# Machine-learning estimates for real and hypothetical materials (not calculations)

ML-r2SCAN + spin-orbit coupling predicts that rhombohedral Sr2As2Se6 [R-3] has a r2SCAN+SOC band gap of 1.63 eV.
ML-r2SCAN + spin-orbit coupling predicts that orthorhombic potassium sodium zirconium oxide KNaZrO3 [Cmcm] has a r2SCAN+SOC band gap of 4.40 eV.
ML-r2SCAN + spin-orbit coupling predicts that trigonal MgPdTeO6 [P312] has a r2SCAN+SOC band gap of 2.07 eV.
ML-r2SCAN + spin-orbit coupling predicts that rhombohedral francium thallium chloride FrTlCl3 [R3] has a r2SCAN+SOC band gap of 1.74 eV.
ML-r2SCAN + spin-orbit coupling predicts that LuPSe4 [P-42c] has a r2SCAN+SOC band gap of 1.38 eV.
ML-r2SCAN + spin-orbit coupling gives monoclinic C20H22F4O6Se2 [C2] a r2SCAN+SOC band gap of 3.71 eV.
ML-r2SCAN + spin-orbit coupling gives rhombohedral Li2TeCl6 [R-3] a r2SCAN+SOC band gap of 2.91 eV.
ML-r2SCAN + spin-orbit coupling gives monoclinic Fr2(OH)F [P2_1/m] a r2SCAN+SOC band gap of 3.56 eV.
ML-r2SCAN + spin-orbit coupling predicts that orthorhombic Sr2SiS4 [Pnma] has a r2SCAN+SOC band gap of 3.67 eV.
ML-r2SCAN + spin-orbit coupling predicts that Ge(CN2)2 [Pn-3m] has a r2SCAN+SOC band gap of 4.09 eV.
ML-r2SCAN + spin-orbit coupling gives K5BrCl4 [C2/m] a r2SCAN+SOC band gap of 5.36 eV.
ML-r2SCAN + spin-orbit coupling predicts that Y3IrO6 [R-3] has a r2SCAN+SOC band gap of 2.33 eV.
ML-r2SCAN + spin-orbit coupling predicts that cubic YOF [F-43m] has a r2SCAN+SOC band gap of 6.06 eV.
ML-r2SCAN + spin-orbit coupling gives antifluorite Na2O a r2SCAN+SOC band gap of 2.63 eV.
ML-r2SCAN + spin-orbit coupling predicts that TlAgMgCdSe4 [P-42c] has a r2SCAN+SOC band gap of 0.43 eV.
ML-r2SCAN + spin-orbit coupling predicts that cubic francium sodium scandium fluoride Fr2NaScF6 [Fm-3m] has a r2SCAN+SOC band gap of 7.45 eV.
ML-r2SCAN + spin-orbit coupling predicts that Ba2BSe6 [P21/c] has a r2SCAN+SOC band gap of 1.47 eV.
ML-r2SCAN + spin-orbit coupling gives cubic Ca20SeS3O16 [Pn-3] a r2SCAN+SOC band gap of 3.16 eV.
ML-r2SCAN + spin-orbit coupling gives monoclinic lanthanum yttrium molybdenum nitride LaYMo2N6 [P2_1/m] a r2SCAN+SOC band gap of 1.68 eV.
ML-r2SCAN + spin-orbit coupling gives LiZn6AlO8 [R-3c] a r2SCAN+SOC band gap of 1.79 eV.
ML-r2SCAN + spin-orbit coupling predicts that monoclinic aluminum tin bismuth oxide Al2Sn3Bi4O15 [C2] has a r2SCAN+SOC band gap of 2.89 eV.
ML-r2SCAN + spin-orbit coupling gives monoclinic C6H20N3O8P [P2_1] a r2SCAN+SOC band gap of 5.12 eV.
ML-r2SCAN + spin-orbit coupling gives hexagonal thallium zinc chloride Tl2ZnCl4 [P6_3/m] a r2SCAN+SOC band gap of 3.76 eV.
ML-r2SCAN + spin-orbit coupling predicts that ZrGeTe3 [Pnma] has a r2SCAN+SOC band gap of 0.18 eV.